Q: What does ML-r²SCAN give for a (111)-oriented La₃Ta surface (#221)?
A: The surface energy is 0.78 J/m².

Task: estimate the ML-r²SCAN result for a (10-2)-oriented Ca₂Mg₃Ni₅O₁₀ surface (#4).
Answer: surface energy 1.03 J/m²

Task: estimate the ML-r²SCAN result for a (100)-oriented BCaO₆SrY surface (#4).
Answer: surface energy 0.91 J/m²

Task: estimate the ML-r²SCAN result for a (10-14)-oriented Ge₂O₃Re₈ surface (#166).
Answer: surface energy 1.69 J/m²

Task: estimate the ML-r²SCAN result for the (10-1) surface of Zr3Al2Si (C2/c).
Answer: surface energy 1.85 J/m²

Q: What does ML-r²SCAN give for a (110)-oriented O₂Si surface (#20)?
A: The surface energy is 1.78 J/m².

Task: estimate the ML-r2SCAN+rVV10 result for a (310)-oriented Gd₄Ir₃ surface (#220).
Answer: surface energy 1.40 J/m²

Q: What does ML-r2SCAN+rVV10 give for a (110)-oriented La₄MgRh surface (#216)?
A: The surface energy is 1.01 J/m².